Machine-learning estimates, not calculations

[estimated hybrid DFT (HSE06)] wurtzite GaN, boron incorporated on the gallium sublattice neighboring zirconium incorporated on the gallium sublattice (B_Ga–Zr_Ga): binding energy (positive if they attract) (between neutral defects) = 0.16 eV
[estimated hybrid DFT (HSE06)] hexagonal GeO2, carbon incorporated on the oxygen sublattice neighboring fluorine incorporated on the oxygen sublattice (C_O–F_O): binding energy (positive if they attract) (C_O(+2) + F_O(+1) → C_O–F_O(+3)) = -0.7 eV
[ML-predicted hybrid DFT (HSE06)] rutile SnO2 (P42/mnm), Si on Sn's site next to Si on Sn's site: binding energy (positive if they attract) (between neutral defects) = 0.27 eV
[ML-hybrid DFT (HSE06)] baddeleyite (ZrO2), gallium incorporated on the zirconium sublattice neighboring tungsten incorporated on the zirconium sublattice (Ga_Zr–W_Zr): binding energy (positive if they attract) (Ga_Zr(0) + W_Zr(+2) → Ga_Zr–W_Zr(+2)) = 0.37 eV